Crystal, Space group, Theory, Remark, Result
Ra2Cu(AsO4)2, #12, ML-r2SCAN meta-GGA, without LO-TO splitting, highest-frequency Γ mode without LO–TO splitting 879 cm-1
Ti5In6Ga4O15, P1, "ML-HSE06 with spin-orbit coupling where it matters, averaged at 300 K", -, average hole effective mass (HSE06) 0.58 m0